Machine-learning estimates, not calculations

- fluorite-type CaF2 (Fm-3m), diffusion of calcium-site scandium via calcium vacancies, -1 charge state: ML-predicted HSE06 migration barrier 2.14 eV
- Si (Fd-3m), Zn migration by the vacancy mechanism, diamond-cubic, on Si's site, paired with a vacancy of Si, charge +2: ML-predicted HSE06 migration barrier 1.44 eV
- wurtzite BeO (P63mc), migration of the titanium interstitial, +1 charge state: ML-estimated r2SCAN migration barrier 1.42 eV
- ZnTe, diffusion of zinc-site iron via zinc vacancies, -1 charge state: ML-estimated r2SCAN migration barrier 1.3 eV
- garnet Y3Al5O12 (Ia-3d), migration of the vanadium interstitial, +1 charge state: ML-estimated HSE06 migration barrier 0.85 eV
- 4H-SiC (P63mc), diffusion of silicon-site tin via silicon vacancies, -1 charge state: surrogate HSE06 migration barrier 4.01 eV
- Al2O3 (R-3c), As migration by the interstitial mechanism, corundum, charge +3: ML-predicted r2SCAN migration barrier 3.17 eV
- rhombohedral LiTaO3 (R3c), migration of the tungsten interstitial, +2 charge state: ML-estimated r2SCAN migration barrier 1.98 eV
- anatase TiO2 (I41/amd), migration of the iron interstitial, neutral: surrogate r2SCAN migration barrier 0.86 eV
- Al, diffusion of aluminum-site oxygen via aluminum vacancies: ML-r2SCAN migration barrier 0.75 eV
- BAs (F-43m), Ge migration by the interstitial mechanism, zinc-blende, charge +1: surrogate r2SCAN migration barrier 1.63 eV
- rutile SnO2 (P42/mnm), migration of the arsenic interstitial, -1 charge state: ML-r2SCAN migration barrier 0.76 eV